Ni$_2$YLiGe$_2$ [P-3m1]; ML-r2SCAN; atomic volume 16 Å^3/atom